# Machine-learning estimates for known or invented materials

## YTa(AsO4)2(SeO4) in Cc
ML-HSE results
predicted energy band gap: 5.1 eV

## MgAl2GeN4 in Pc
ML-GW (G0W0@r²SCAN) results
predicted energy band gap: 5.4 eV

## CaY2BeO5 in Pna21
ML-HSE results
predicted energy band gap: 5.9 eV

## Sb(ClO3)3 in P63
ML-HSE results
predicted energy band gap: 5.1 eV